Machine-learning estimates, not calculations

[ML-predicted r2SCAN+rVV10] P63/mmc Mg(10-10) on I4/m Ti4O5(101): ideal work of separation = 2.06 J/m²
[ML-predicted r2SCAN+rVV10] orthorhombic Zr3AlN(010)/tetragonal SrAu2O4(110) junction (remark: this method failed a lab check: work of separation): ideal work of separation = 6.45 J/m²
[ML-predicted r2SCAN+rVV10] P4/mmm CuAu(110) on Pm-3m KTaO3(100) (remark: this method failed a lab check: work of separation): ideal work of separation = 0.53 J/m²
[ML-predicted r2SCAN+rVV10] orthorhombic AlTaO4(010)/cubic PbTe(110) junction: ideal work of separation = 0.49 J/m²
[ML-predicted r2SCAN+rVV10] orthorhombic ZrPtGe(001)/orthorhombic NiGe(101) junction: ideal work of separation = 3.01 J/m²
[ML-predicted r2SCAN+rVV10] cubic BaZrO3(100)/tetragonal Ag2BaGeS4(001) junction: ideal work of separation = 0.56 J/m²
[ML-predicted r2SCAN+rVV10] Cmc21 HfGeTe4(010) on R-3m NaInSe2(01-12): ideal work of separation = 0.18 J/m²
[ML-predicted r2SCAN+rVV10] hexagonal MoP(0001)/CaF2-type NiSi2(110) junction: ideal work of separation = 4.35 J/m²
[ML-predicted r2SCAN+rVV10] TiSi2(010) (Cmcm)/rhombohedral YOF(01-12) junction (remark: this method failed a lab check: work of separation): ideal work of separation = 1.15 J/m²
[ML-predicted r2SCAN+rVV10] I41/amd YSi2(101) on Cc Cu2SiS3(010) (remark: this method failed a lab check: work of separation): ideal work of separation = 1.19 J/m²
[ML-predicted r2SCAN+rVV10] tetragonal Sn(101)/tetragonal Ta4N5(100) junction: ideal work of separation = 1.74 J/m²
[ML-predicted r2SCAN+rVV10] Ag(111) on top of TiC(110) (remark: this method has passed no lab check, and failed one on pairs that react): ideal work of separation = 2.46 J/m²